Within ML-r2SCAN with HSE06 band edges, the V_{F} defect in AgBaFTe (No. 12) (defect formation energy minimized over growth conditions) (remark: further charges may be stable) is found to have a formation energy ΔEf with the Fermi level at the center of the bandgap of 1.51 eV.
Within ML-HSE06, C18H34B2CuSe2 (No. 2) is found to have a predicted E_gap of 2.85 eV.